Estimates for ideal, clean interfaces

tetragonal Mo5Ge3(110)/SiO2(100) (I-42d) junction by ML-r2SCAN+rVV10 (remark: this method failed a lab check: work of separation) => work of separation 2.55 J/m²
InSe(0001) (P63/mmc)/hexagonal CdS(10-10) junction by ML-r2SCAN+rVV10 => work of separation 0.32 J/m²
rhombohedral Bi4Se3(0001)/bcc Nb(110) junction by ML-r2SCAN+rVV10 => work of separation 2.92 J/m²
hexagonal TaSi2(0001)/rhombohedral GaF3(0001) junction by ML-r2SCAN+rVV10 (remark: this method failed a lab check: work of separation) => work of separation 2 J/m²
B2 HoMg(100)/rhombohedral RbLaO2(0001) junction by ML-r2SCAN+rVV10 (remark: this method failed a lab check: work of separation) => work of separation 0.18 J/m²
fcc Pd(100)/cubic GeTe(110) junction by ML-r2SCAN+rVV10 (remark: this method failed a lab check: work of separation) => work of separation 2.72 J/m²
I-42d CdSnP2(101) on F-43m CdS(110) by ML-r2SCAN+rVV10 => work of separation 0.79 J/m²
orthorhombic Fe3Al2Si4(010)/InSe(0001) (P63/mmc) junction by ML-r2SCAN+rVV10 (remark: this method failed a lab check: work of separation) => work of separation 1.16 J/m²